Properties predicted by machine learning for materials that may not exist (not first-principles results):

We ran ML-r²SCAN on CaVRh (space group Imma) and found that its bulk modulus is 97 GPa.